All values below are estimates from a machine-learned model of what the named method would give, not calculations or measurements. Some random noise has been added.

The surrogate r2SCAN prediction for the best-site segregation energy of an interface between Ni2Ga3 (relaxed from COD 7221118) and silicon (110) containing Sb on the Si sublattice (remark: an idealized interface) is about -1.30 eV.
The entry for a layer of nickel monoaluminide (110) on a substrate of α-MoB-structured molybdenum monoboride (110) with 6.3 atoms of P per square nanometre sandwiched between them (remark: this method has passed no lab check, and failed one on pairs that react) records the surrogate r²SCAN+rVV10 work of adhesion (energy per area to part the interface into relaxed surfaces, leaving the impurity where the energy is lower) as 2.0 J/m².
Applied to Te on a host lattice site where antimony meets silicon (001) (remark: an idealized interface), surrogate r2SCAN gives the dopant segregation energy (best interface site relative to the semiconductor interior, negative if the interface is preferred) as about -0.95 eV.
The surrogate r2SCAN data give the segregation energy for rhenium on SiGe (001) with the Pt_i defect at the interface (remark: an idealized interface) as -2.7 eV.
Modelling ruthenium aluminide (110) on Hf-terminated orthorhombic perovskite-structured strontium hafnate (101) with Cl at a dose of 1.1e15 cm^-2 where the two meet (remark: this method failed a lab check: a work of adhesion's change between two substrates) with surrogate r²SCAN+rVV10, one finds that the film-substrate work of separation (including relaxation, with the impurity remaining on the surface where it is more stable) is 0.8 J/m².
The table lists the surrogate HSE06 complex binding energy (neutral pair from neutral constituents, positive means attraction) for the B_{Si}–Ca_{Si} center in quartz (SiO₂) (#154) as 1.9 eV.
Note that the surrogate HSE06 binding energy for neutral defects (energy released on pairing) for the Mn–vacancy pair (MnGe–VGe) in α-Ge is 1.7 eV.
For one Ta atom in an interstitial position at the buried interface of vanadium disilicide (CrSi2 type)-covered germanium (110) (remark: an idealized interface), we find the surrogate r2SCAN bulk-to-interface segregation energy to be -4.00 eV.
The table lists the surrogate HSE06 association energy (> 0 is attractive) for neutral pair from neutral constituents for the chlorine-tantalum pair (Cl_Ge–Ta_i) in diamond-cubic Ge (Fd-3m) as 2.03 eV.
Here the work of separation (relaxed, with the impurity staying on whichever surface gives the lower energy) for a film of cerium (111) on rock salt-structured zirconium carbide (001) with 4.5e14 atoms/cm² of C at the interface (remark: not checked against measurements) is given by surrogate r2SCAN as 2.4 J/m².
Density functional theory with surrogate r²SCAN+rVV10 puts the work of adhesion (energy per area to part the interface into relaxed surfaces, leaving the impurity where the energy is lower) for the CuPd (110)/tugarinovite-structured tungsten dioxide (100) junction incorporating 4.5 atoms/nm² of C (remark: this method has passed no lab check, and failed one on pairs that react) at 1.7 J/m².
We consider one Zr atom in an interstitial position at the interface that silicon (110) forms with gold (fcc) (remark: an idealized interface), for which the surrogate r2SCAN best-site segregation energy is -3.6 eV.
When a defect pair of a Ta-for-Hf substitution and a Ti interstitial defect (Ta_{Hf}–Ti_{i}) in zircon-type HfSiO4 is treated with surrogate HSE06, the binding energy (neutral defects, positive means attraction) is 1.0 eV.
For a system consisting of an extra Mn atom between lattice sites sitting between the Cr3Ge film and the SiGe (001) surface (remark: an idealized interface), the surrogate r2SCAN bulk-to-interface segregation energy is -3.5 eV.
The surrogate r2SCAN data give the relaxed film-substrate work of separation for the interface between gold (111) and FeSi-structured rhodium silicide (001) containing B at 1/2 monolayer coverage (remark: not checked against measurements) as 1.65 J/m².
Note on a film of gold (001) on X2 oxyorthosilicate-structured yttrium orthosilicate (-111) with 6.6 atoms/nm² of B at the interface (remark: this method failed a lab check: a work of adhesion's change between two substrates): film-substrate work of separation (including relaxation, with the impurity remaining on the surface where it is more stable) with surrogate r²SCAN+rVV10 is 1.48 J/m².
In the surrogate r2SCAN description of an interface between rhodium and SiGe (001) containing interstitial Nb (remark: an idealized interface), the minimum segregation energy (interface minus semiconductor interior, at the most favourable site) is about -3.0 eV.
The surrogate r2SCAN value of the segregation energy for substitutional As at the boundary between silicon (001) and a film of Ni4B3 (remark: an idealized interface) is about -0.78 eV.
